Estimated by a model fitted to DFT

With estimated r²SCAN+rVV10, we obtain for the Ga (010)/TaN-ended TaN (0001) (ε-TaN type) interface (remark: this method has passed no lab check, and failed one on pairs that react) a work of separation (WoS) of 1.58 J/m². With estimated r²SCAN+rVV10, we obtain for Pnma Ca2Ge(001) on I41/amd NbBO4(110) a work of interfacial separation of 1.6 J/m². With estimated r²SCAN+rVV10, we obtain for the CoAl (110)/rock salt-type NbC (110) interface (remark: this method has passed no lab check, and failed one on pairs that react) a work of separation (WoS) of 3.84 J/m². Calculations on trigonal HfS2 (0001) covered by orthorhombic BaCO3 (001) with estimated r²SCAN+rVV10 yield a work of interfacial separation of 0.28 J/m². With estimated r²SCAN+rVV10, we obtain for cubic MgS (100) covered by TiSi2 (021) (Cmcm) (remark: this method failed a lab check: work of separation) a work of interfacial separation of 0.39 J/m². With estimated r²SCAN+rVV10, we obtain for the Zn (0001)/wolframite-type ZnWO4 (010) interface (remark: this method failed a lab check: a work of adhesion's change between two substrates) a work of separation (WoS) of 0.42 J/m². With estimated r²SCAN+rVV10, we obtain for I41/amd Sn(110) on I4/mmm Pa(110) a work of interfacial separation of 2.29 J/m². With estimated r²SCAN+rVV10, we obtain for the Cr (110)/Hf-ended aluminium diboride-type HfB2 (0001) interface (remark: this method has passed no lab check, and failed one on pairs that react) a work of separation (WoS) of 4.96 J/m². Calculations on rhombohedral KYS2 (0001) covered by cubic SrZrO3 (100) with estimated r²SCAN+rVV10 yield a work of interfacial separation of 0.57 J/m². Calculations on orthorhombic Sb2S3 (100) covered by orthorhombic ScGe2 (001) with estimated r²SCAN+rVV10 (remark: this method failed a lab check: work of separation) yield a work of interfacial separation of 1 J/m². With estimated r²SCAN+rVV10, we obtain for rhombohedral LiRhO2 (10-14) covered by orthorhombic TiGe2 (111) (remark: this method failed a lab check: work of separation) a work of interfacial separation of 1.67 J/m². With estimated r²SCAN+rVV10, we obtain for Fm-3m NiSi2(111) on P63/mmc Ti2AlN(0001) a work of interfacial separation of 4.09 J/m². Calculations on orthorhombic Ni2Si (100) covered by hexagonal Nb5N6 (10-10) with estimated r²SCAN+rVV10 yield a work of interfacial separation of 3.77 J/m². Calculations on Fm-3m ThSe(100) on Fm-3m Al(111) with estimated r²SCAN+rVV10 yield a work of interfacial separation of 1.49 J/m². Calculations on orthorhombic Rh2O3 (001) covered by monoclinic Zn2V2O7 (110) with estimated r²SCAN+rVV10 yield a work of interfacial separation of 1.32 J/m². Calculations on rhombohedral NiS (11-20) covered by hexagonal HfB2 (10-11) with estimated r²SCAN+rVV10 yield a work of interfacial separation of 2.59 J/m². Calculations on orthorhombic KAuO2 (001) covered by orthorhombic GeSe (100) with estimated r²SCAN+rVV10 yield a work of interfacial separation of 0.27 J/m². Calculations on cubic Li (100) covered by cubic Cu (111) with estimated r²SCAN+rVV10 yield a work of interfacial separation of 1.97 J/m². Calculations on cubic MgPd (100) covered by trigonal ZrTe2 (0001) with estimated r²SCAN+rVV10 yield a work of interfacial separation of 1.3 J/m². Calculations on hexagonal ZrTe (11-20) covered by orthorhombic AuSn4 (010) with estimated r²SCAN+rVV10 yield a work of interfacial separation of 1.15 J/m². Calculations on the Pb (001)/delafossite-type PtCoO2 (01−12) interface with estimated r²SCAN+rVV10 (remark: this method has passed no lab check, and failed one on pairs that react) yield a work of separation (WoS) of 1.34 J/m². With estimated r²SCAN+rVV10, we obtain for cubic HfN (100) covered by hexagonal Zr (0001) a work of interfacial separation of 3.1 J/m². With estimated r²SCAN+rVV10, we obtain for the W (110)/FeB-type ZrSi (210) interface (remark: this method has passed no lab check, and failed one on pairs that react) a work of separation (WoS) of 4.05 J/m². With estimated r²SCAN+rVV10, we obtain for tetragonal La2O2Te (103) covered by hexagonal Mg (10-10) (remark: this method failed a lab check: work of separation) a work of interfacial separation of 0.76 J/m².